These calculated values have been blurred a little, so none is exact

We ran approximate HSE06 on F on O's site next to N on O's site in hexagonal La2O3 (P-3m1) (remark: the host may rearrange around F_O–N_O(+5); F_O–N_O(+5) may not be converged; F_O–N_O(+3) has rearranged away from the named sites; the host may rearrange around F_O–N_O(+3)) and found that its +5/+3 ionization level above the VBM is 1.51 eV. We ran approximate HSE06 on an empty O lattice site paired with B on the Si sublattice at nearest-neighbour distance in hafnon, HfSiO4 and found that its position of the +2/+1 level above the VBM is 0.31 eV.